Machine-learning estimates, not calculations

We ran surrogate r2SCAN+rVV10 on α-CaF$_{2}$(111) with a cubic FeNi$_{3}$(111) overlayer (remark: this method failed a lab check: work of separation) and found that its ideal work of separation is 0.6 J m-2.

When L12 ThRh$_{3}$(110) with a hexagonal Cr$_{2}$AlC(10$\bar{1}$0) overlayer is calculated with surrogate r2SCAN+rVV10, the ideal work of separation is 3.25 J m-2.

We ran surrogate r2SCAN+rVV10 on scheelite HfGeO$_{4}$(103) with a tetragonal Ta$_{2}$Si(112) overlayer (remark: this method failed a lab check: work of separation) and found that its ideal work of separation is 3.33 J m-2.

We ran surrogate r2SCAN+rVV10 on yellow TlI(010) with a hexagonal TaB$_{2}$(10$\bar{1}$1) overlayer (remark: this method failed a lab check: work of separation) and found that its ideal work of separation is 0.53 J m-2.

We ran surrogate r2SCAN+rVV10 on PdCoO$_{2}$(01$\bar{1}$1) with a Li(110) overlayer (remark: this method has passed no lab check, and failed one on pairs that react) and found that its ideal work of separation is 3.51 J m-2.

We ran surrogate r2SCAN+rVV10 on NiGe(011) with a La(111) overlayer (remark: this method has passed no lab check, and failed one on pairs that react) and found that its ideal work of separation is 3.05 J m-2.

When tetragonal Mo$_{5}$Si$_{3}$(110) with a tetragonal Pt$_{3}$Ge(101) overlayer is calculated with surrogate r2SCAN+rVV10, the ideal work of separation is 4.09 J m-2.

When monoclinic CuAl(001) with a CrB-type NiB(010) overlayer is calculated with surrogate r2SCAN+rVV10, the ideal work of separation is 3.6 J m-2.

We ran surrogate r2SCAN+rVV10 on cubic SrS(100) with a rhombohedral AlF$_{3}$(11$\bar{2}$0) overlayer and found that its ideal work of separation is 0.63 J m-2.

When I4/m Zr5Te4(110) on P6/mmm YB2(11-20) is calculated with surrogate r2SCAN+rVV10, the ideal work of separation is 1.62 J m-2.

When tetragonal Cu$_{2}$CdSnS$_{4}$(001) with a face-centered cubic Al(100) overlayer is calculated with surrogate r2SCAN+rVV10 (remark: this method failed a lab check: work of separation), the ideal work of separation is 1.02 J m-2.

When orthorhombic LiC(101) with an orthorhombic NiSi(111) overlayer is calculated with surrogate r2SCAN+rVV10 (remark: this method failed a lab check: work of separation), the ideal work of separation is 1.29 J m-2.

We ran surrogate r2SCAN+rVV10 on baddeleyite-structured HfO$_{2}$($\bar{1}$11) with a Ca(001) overlayer (remark: this method failed a lab check: a work of adhesion's change between two substrates) and found that its ideal work of separation is 1.31 J m-2.

We ran surrogate r2SCAN+rVV10 on tetragonal Ti$_{5}$Te$_{4}$(100) with a hexagonal NiAs(10$\bar{1}$0) overlayer and found that its ideal work of separation is 1.16 J m-2.

We ran surrogate r2SCAN+rVV10 on rhombohedral Bi$_{2}$Te$_{3}$(0001) with a cubic YH$_{2}$(110) overlayer (remark: this method failed a lab check: work of separation) and found that its ideal work of separation is 1.13 J m-2.

We ran surrogate r2SCAN+rVV10 on rhombohedral RbNdSe$_{2}$(10$\bar{1}$4) with a tetragonal HgCdTe$_{2}$(112) [zincblende (110)] overlayer and found that its ideal work of separation is 0.37 J m-2.

We ran surrogate r2SCAN+rVV10 on P63/mmc Ta2GaC(0001) on Cmcm TiSi2(010) and found that its ideal work of separation is 4.59 J m-2.

When P2/c ScNbO4(110) on R-3m Ca2PI(10-14) is calculated with surrogate r2SCAN+rVV10, the ideal work of separation is 0.8 J m-2.

When P4/mbm V3B2(100) on P63/mmc InSe(0001) is calculated with surrogate r2SCAN+rVV10 (remark: this method failed a lab check: work of separation), the ideal work of separation is 1.86 J m-2.

When orthorhombic CsO(010) with a cubic HfW$_{2}$(110) overlayer is calculated with surrogate r2SCAN+rVV10 (remark: this method failed a lab check: work of separation), the ideal work of separation is 2.15 J m-2.

We ran surrogate r2SCAN+rVV10 on hexagonal AlN(10$\bar{1}$0) with a rhombohedral Bi(0001) overlayer (remark: this method failed a lab check: work of separation) and found that its ideal work of separation is 0.58 J m-2.

We ran surrogate r2SCAN+rVV10 on hexagonal Co(10$\bar{1}$1) with a cubic LaB$_{6}$(111) overlayer and found that its ideal work of separation is 2.93 J m-2.

When trigonal CaZn$_{2}$P$_{2}$(0001) with a cubic Cs$_{2}$SnCl$_{6}$(111) overlayer is calculated with surrogate r2SCAN+rVV10, the ideal work of separation is 0.28 J m-2.

We ran surrogate r2SCAN+rVV10 on trigonal SnSe$_{2}$(0001) with a trigonal Ta$_{2}$C(0001) overlayer (remark: this method failed a lab check: work of separation) and found that its ideal work of separation is 3.78 J m-2.

When Pm-3m Sc3InN(111) on Fd-3m Ge(111) is calculated with surrogate r2SCAN+rVV10 (remark: this method failed a lab check: work of separation), the ideal work of separation is 2.56 J m-2.

We ran surrogate r2SCAN+rVV10 on R-3m Ge4As2Te7(0001) on Fm-3m Cs2SnCl6(111) and found that its ideal work of separation is 0.22 J m-2.

When rhombohedral Y$_{2}$C(10$\bar{1}$4) with a hexagonal Nb$_{3}$Se$_{4}$(10$\bar{1}$0) overlayer is calculated with surrogate r2SCAN+rVV10, the ideal work of separation is 1.43 J m-2.

When cubic Rb$_{2}$Se(110) with a trigonal MgBr$_{2}$(0001) overlayer is calculated with surrogate r2SCAN+rVV10, the ideal work of separation is 0.2 J m-2.

We ran surrogate r2SCAN+rVV10 on Sc-ended ScB$_{2}$(11$\bar{2}$1) with a Ti(0001) overlayer (remark: this method has passed no lab check, and failed one on pairs that react) and found that its ideal work of separation is 2.94 J m-2.

We ran surrogate r2SCAN+rVV10 on β-Co(110) with an orthorhombic Mo$_{2}$C(101) overlayer and found that its ideal work of separation is 4.71 J m-2.

We ran surrogate r2SCAN+rVV10 on tetragonal MoO$_{2}$(100) with an orthorhombic Ni$_{3}$B(001) overlayer and found that its ideal work of separation is 2 J m-2.

When hexagonal CuS(0001) with a fcc Cu(100) overlayer is calculated with surrogate r2SCAN+rVV10, the ideal work of separation is 1.9 J m-2.